Surrogate-model predictions

With ML-estimated HSE06, we obtain for N on O's site next to Ti on Y's site in cubic Y2O3 (Ia-3) a pairing energy (N_O[3+] + Ti_Y[+] -> (N_O-Ti_Y)[4+], positive = bound) of 0.52 eV.
Calculations on Sn migration by the interstitial mechanism in ZnSe (F-43m) (zinc-blende, charge +2) with ML-r²SCAN yield a migration barrier of 1.1 eV.
With surrogate HSE06, we obtain for Sb at the Si position complexed with Se at the O position in α-quartz SiO2 (P3221) (remark: shallow levels aren't counted) an ε(2+/+) − E_v of 0.12 eV.
Calculations on C on O's site next to Cd on Ga's site in β-Ga2O3 (C2/m) with ML-estimated HSE06 yield a pairing energy (neutral defects, positive = bound) of 1.77 eV.
With ML-HSE06, we obtain for F at the O position complexed with interstitial Co in m-HfO2 (remark: shallow levels aren't counted) an ε(+/0) − E_v of 4.7 eV.
Calculations on In-vacancy-assisted migration of In-site Re in zinc-blende InP (3- charge state) with ML-predicted r²SCAN yield a migration barrier of 2.14 eV.
Calculations on P at the Ti position complexed with Re at the Ti position in antiferrodistortive SrTiO3 with ML-estimated HSE06 (remark: shallow levels aren't counted) yield an ε(4+/3+) − E_v of 2.15 eV.
Calculations on C at the N position complexed with In at the Al position in wurtzite AlN with ML-predicted HSE06 yield a pairing energy (neutral defects, positive = bound) of 0.36 eV.
With estimated HSE06, we obtain for Si at the Ga position complexed with the N vacancy in wurtzite GaN (remark: shallow levels aren't counted) an E_c − ε(2+/+) of 0.77 eV.
With surrogate r²SCAN, we obtain for Ti-vacancy-assisted migration of Ti-site Sb in rock-salt TiN a migration barrier of 3.87 eV.
Calculations on a substitutional N atom complexed with a substitutional Te atom in Ge-I with surrogate HSE06 yield a pairing energy (Fermi energy at the conduction band edge, positive = bound) of 1.77 eV.
Calculations on As at the Ce position complexed with As at the Ce position in ceria (CeO2) with ML-HSE06 (remark: shallow levels aren't counted) yield an E_c − ε(3+/2+) of 3.14 eV.
Calculations on Be at the Sn position complexed with C at the O position in cassiterite (SnO2) with ML-estimated HSE06 (remark: shallow levels aren't counted) yield an ε(4+/2+) − E_v of 1.68 eV.
With estimated HSE06, we obtain for I on Te's site next to In on Cd's site in zinc-blende CdTe (F-43m) (remark: shallow levels aren't counted) an ε(2+/0) − E_v of 1.37 eV.
With ML-predicted HSE06, we obtain for N at the S position complexed with interstitial Mn in 2H-MoS2 a pairing energy (Fermi energy at the valence band edge, positive = bound) of 1.25 eV.
Calculations on N at the O position complexed with Se at the O position in theta-Al2O3 with estimated HSE06 yield a pairing energy (Fermi energy at the conduction band edge, positive = bound) of 0.08 eV.
With ML-HSE06, we obtain for Cl at the C position complexed with Pd at the C position in β-SiC a pairing energy (neutral defects, positive = bound) of 2.31 eV.
Calculations on P at the O position complexed with Sb at the Ge position in rutile GeO2 with ML-estimated HSE06 yield a pairing energy (P_O[0] + Sb_Ge[+] -> (P_O-Sb_Ge)[+], positive = bound) of 0.17 eV.
With surrogate HSE06, we obtain for Ge at the Si position complexed with a Zr-on-Si antisite in zircon (ZrSiO4) (remark: shallow levels aren't counted) an ε(+/0) − E_v of 0.36 eV.
With ML-predicted HSE06, we obtain for C at the B position complexed with Ge at the B position in c-BN a pairing energy (C_B[−] + Ge_B[+] -> (C_B-Ge_B)[0], positive = bound) of 1.54 eV.
With estimated HSE06, we obtain for Co diffusing interstitially in zinc-blende AlAs (neutral charge state) a migration barrier of 0.42 eV.
Calculations on Ca at the B position complexed with Sc at the B position in zinc-blende BAs with ML-predicted HSE06 yield a pairing energy (Ca_B[−] + Sc_B[0] -> (Ca_B-Sc_B)[−], positive = bound) of 0.11 eV.
With surrogate HSE06, we obtain for S diffusing interstitially in bulk 2H-WSe2 (2- charge state) a migration barrier of 1.29 eV.
Calculations on C diffusing interstitially in ordered zinc-blende SiGe (2- charge state) with ML-predicted HSE06 yield a migration barrier of 0.89 eV.
Calculations on Re at the In position complexed with interstitial Be in CuAu-I ordered InGaAs2 (P-4m2) (ordered alloy) with surrogate HSE06 (remark: shallow levels aren't counted) yield an ε(+/0) − E_v of 0.56 eV.
Calculations on interstitial Cu next to interstitial N in monoclinic ZrO2 (P21/c) with surrogate HSE06 yield a pairing energy (Cu_i[+] + N_i[0] -> (Cu_i-N_i)[+], positive = bound) of 0.76 eV.
Calculations on Na at the Cu position complexed with interstitial vanadium in cuprite Cu2O with ML-estimated HSE06 yield a pairing energy (Na_Cu[0] + vanadium_i[0] -> (Na_Cu-vanadium_i)[0], positive = bound) of 0.23 eV.
Calculations on Mn diffusing interstitially in diamond-cubic C (2+ charge state) with ML-HSE06 yield a migration barrier of 2.06 eV.
With surrogate HSE06, we obtain for interstitial C next to interstitial K in diamond cubic Si (Fd-3m) (remark: shallow levels aren't counted) an ε(+/0) − E_v of 0.65 eV.
With ML-HSE06, we obtain for K on La's site next to S on O's site in hexagonal La2O3 (P-3m1) a pairing energy (K_La[2−] + S_O[0] -> (K_La-S_O)[2−], positive = bound) of 0.37 eV.
With ML-predicted HSE06, we obtain for Ag at the Hf position complexed with Sc at the Si position in zircon-type HfSiO4 a pairing energy (Ag_Hf[0] + Sc_Si[0] -> (Ag_Hf-Sc_Si)[0], positive = bound) of 0.96 eV.
With estimated HSE06, we obtain for Y on Ga's site next to interstitial Ni in zinc-blende GaAs (F-43m) a pairing energy (neutral defects, positive = bound) of 0.16 eV.